diamond (C), Pd$_{\mathrm{C}}$ defect by ML-DFT-HSE06 (remark: further charges may be stable) → charge-state transition level (0/−1) referenced to the VBM 3.1 eV
monoclinic ScCuS$_2$ (P2$_1$/c, No. 14), Vac$_{\mathrm{Cu}}$ defect by ML-DFT-HSE06 (remark: further charges may be stable) → charge-state transition level (0/−1) referenced to the VBM 0.0 eV
triclinic RbTbTe2 (P-1), Tb-on-Te antisite by ML-DFT-HSE06 (remark: further charges may be stable; 4f levels left out) → charge-state transition level (0/−1) referenced to the VBM 1.9 eV
tetragonal Ag2MgSiTe4 (I-42m), substitutional Se on the Si site by ML-DFT-HSE06 (remark: further charges may be stable) → charge-state transition level (0/−1) referenced to the VBM 1.1 eV
tetragonal BaY$_2$PtO$_5$ (P4/mbm, No. 127), O$_{\mathrm{i}}$ defect by ML-DFT-HSE06 (remark: further charges may be stable) → charge-state transition level (0/−1) referenced to the VBM 1.4 eV
tetragonal Cu$_4$SiP$_8$ (I4$_1$/a, No. 88), Se$_{\mathrm{P}}$ defect by ML-DFT-HSE06 (remark: further charges may be stable) → charge-state transition level (0/−1) referenced to the VBM 1.5 eV
rhombohedral K$_3$Zn$_3$Cu$_3$Si$_3$Hg$_5$S$_{17}$ (R$\bar{3}$, No. 148), Vac$_{\mathrm{K}}$ defect by ML-r2SCAN with HSE06 band edges (remark: further charges may be stable) → charge-state transition level (0/−1) referenced to the VBM 0.2 eV
hexagonal WPtSe$_2$S$_2$ (P$\bar{6}$m2, No. 187), Vac$_{\mathrm{Se}}$ defect by ML-DFT-HSE06 (remark: further charges may be stable) → charge-state transition level (0/−1) referenced to the VBM 1.1 eV
monoclinic SrO$_2$ (C2/c, No. 15), H$_{\mathrm{i}}$ defect by ML-DFT-HSE06 (remark: further charges may be stable) → charge-state transition level (0/−1) referenced to the VBM 1.4 eV
Hf7ZrO16 (P-1), Ni on Zr's site by ML-r2SCAN with HSE06 band edges (remark: further charges may be stable) → charge-state transition level (0/−1) referenced to the VBM 1.4 eV
cubic Ca$_2$AgSb (Fm$\bar{3}$m, No. 225), O$_{\mathrm{Sb}}$ defect by ML-r2SCAN+rVV10 with HSE06 band edges (remark: further charges may be stable) → charge-state transition level (0/−1) referenced to the VBM 0.0 eV
TlCuTiSe3 (P21/m), Tl vacancy by ML-DFT-HSE06 (remark: further charges may be stable) → charge-state transition level (0/−1) referenced to the VBM 0.0 eV